Neural-network predictions for materials that may not exist:

amorphous 29Ta₂O₅·42.6HfO₂·28.4SiO₂ by ML-r²SCAN (remark: a learned potential made the glass) → zero-frequency dielectric constant 13.3
ZrSiS contact to monolayer Bi₂Te₃ by ML-r2SCAN+rVV10 → ideal work of separation (unrelaxed) 0.31 J m-2
BaV₃Pt₂ [C2/m, #12] by ML-r²SCAN → ωp 2.08 eV
Be3Hg5Te2S12 [P-4m2] by ML-r²SCAN → mh* 1.07 m_e
Sr3Sb4O6F6 [I-43m], Sb and Sr on each other's sites, charge: 0 by ML-r²SCAN → close anti-site pair energy 2.17 eV
Zr₂Pt₂GaSb [I4̄2d, #122], N_Sb defect, in the growth that favours it most by ML-r2SCAN with HSE06 band edges (remark: further charges may be stable) → formation energy for EF in the middle of the band gap 5.48 eV
antifluorite Rh₂P(110) grown on PbFCl-type BaHBr(001) by ML-r2SCAN+rVV10 (remark: this method failed a lab check) → W_sep 0.62 J m-2
Ca₄Al₆O₁₃ [I4̄3m, #217], F_O defect, in the growth that favours it most by ML-r2SCAN with HSE06 band edges (remark: further charges may be stable) → formation energy for EF in the middle of the band gap -0.89 eV